The following values are all machine-learning estimates of the named functional's results, rather than calculations or measurements. Some random noise has been added.

The estimated r2SCAN meta-GGA result for the dopant segregation energy (positive if the dopant prefers the semiconductor interior to every interface site) of substitutional Be on the Si site at the interface between ErGa2 and SiGe(100) (remark: an idealized interface) is -1.6 eV.
In this work, the segregation energy (negative when the best interface site is more stable than a site inside the semiconductor) for the V5Si3 (relaxed from COD 1539602)/Ge(100) interface with the Ta interstitial (remark: an idealized interface) at the estimated r2SCAN meta-GGA level is -3.7 eV.
Modelling interstitial Ag next to interstitial Cu in 2H-MoS2 (P63/mmc) with estimated HSE06 hybrid DFT, one finds that the Eb (neutral defects, isolated defects minus complex) is 0.2 eV.
Next is the Pt(111)/GeO2(110) (rutile structure) interface after the addition of 9.8 atoms/nm² of Mg (remark: this method failed a lab check: a work of adhesion's change between two substrates), where estimated r2SCAN+rVV10 puts the work of adhesion (energy per area to part the interface into relaxed surfaces, leaving the impurity where the energy is lower) at 2.6 J/m2.
The table lists the estimated r2SCAN+rVV10 relaxed adhesion energy (work per area to split the interface, minimized over which surface keeps the impurity) for a film of Ta(110) on HfO2(001) (tetragonal zirconia structure) with 5.2 atoms/nm² of C at the interface (remark: this method failed a lab check: a work of adhesion's change between two substrates) as 1.8 J/m2.
Estimated HSE06 hybrid DFT predicts the association energy (positive if bound) for neutral pair from neutral constituents for substitutional Zr complexed with C at an interstitial site in elemental silicon to be 2.3 eV.
According to estimated r2SCAN meta-GGA, the separation energy per unit area (after relaxation, impurity kept on the side that minimizes the energy) for the Au(001)/TaC(001) (rock salt type) interface after the addition of an amount of O equivalent to 1.11 ML (remark: not checked against measurements) equals about 0.3 J/m2.
Method: estimated HSE06 hybrid DFT; property: E_b for neutral pair from neutral constituents (positive means attraction); structure: a S–B defect pair (S_O–B_i) in cuprite Cu2O; value: 0.22 eV.
The interfacial segregation energy that estimated r2SCAN meta-GGA assigns to substitutional P on the Ge site at the boundary between Ge(100) and a film of PdCu (remark: an idealized interface) is -1.2 eV.
With estimated HSE06 hybrid DFT, the complex binding energy for neutral defects (energy released on pairing) for Bi on Si's site next to Pd on Ge's site in zinc-blende SiGe (F-43m, an ordered alloy) is 1.9 eV.
